# Surrogate-model predictions for real and hypothetical materials (not simulated directly)

Ba₄ZnTiTa₂O₁₂ (I4₁/amd) | ML-r²SCAN | average electron effective mass: 1.10 m0
amorphous Te-Se-As-Si (18 at.% Se, 17 at.% As and 13 at.% Si, balance Te) | ML-HSE (remark: a learned potential made the glass) | estimated band gap Eg excluding band-tail states: 1.63 eV
Ga₀.₆₂₅In₀.₃₇₅As/Ga₀.₆₈₇₅Al₀.₃₁₂₅As interface on a (110) GaAs substrate | ML-HSE06 with spin–orbit coupling (remark: this method failed a lab check) | CBO (Al₀.₃₁₂₅Ga₀.₆₈₇₅As − In₀.₃₇₅Ga₀.₆₂₅As): 0.51 eV
Mo(110) on top of HfN(110) | ML-r2SCAN+rVV10 (remark: this method failed a lab check) | interfacial work of separation: 4.14 J/m²
Bi₄O₅I₂ (P2₁), 300 K | ML-r²SCAN | isotope-pure lattice thermal conductivity (LTC): 0.93 W/(m·K)
Na in Ti at 650 K | ML-r²SCAN | grain boundary segregation free energy: -0.26 eV
MgBeSn₂P₄ (I-4), Si substitutional on P | ML-DD-RSH-CAM (remark: further charges may be stable) | acceptor ionization energy (0/−): 0.72 eV
amorphous Ge74Sc13Ti9Mg4 oxynitride with 37% N | ML-HSE (remark: a learned potential made the glass) | estimated bandgap with tail states: 3.39 eV
HgCdO₂ (R-3m), S substitutional on O | ML-r2SCAN with HSE06 band edges (remark: further charges may be stable) | transition level ε(+/0) measured from the VBM: 0.41 eV
Ni(B) alloy at 750 K | ML-r²SCAN | grain boundary segregation free energy: -1.60 eV
BaYMn2CdF11 (P-1) | ML-r2SCAN+U+rVV10 | average electron effective mass: 0.62 m0
HgZn2SbI3 (Pmm2) | ML-r2SCAN+rVV10 | effective mass of a hole (m*h): 0.313 m0
amorphous Ge-Si-Se-Te (27 at.% Si, 18 at.% Se and 13 at.% Te, balance Ge) | ML-r2SCAN+D3 (remark: a learned potential made the glass) | formation energy: -0.03 eV atom⁻¹
EuSnF₇ (Pnma) | ML-HSE | electronic dielectric constant: 2.14
YPdSi (P-3m1) | ML-r²SCAN | estimated VBM–CBM gap: 0.00 eV
Bi(0001) on MoO2(−101) (tugarinovite structure) | ML-r2SCAN+rVV10 (remark: this method failed a lab check) | interfacial work of separation: 0.36 J/m²